Estimates for ideal, clean interfaces

ML-predicted r²SCAN+rVV10 run on P63/mmc Hf3Al3C5(0001) on P4mm BaTiO3(100) (remark: this method failed a lab check: work of separation) finished: work of separation = 2.75 J/m²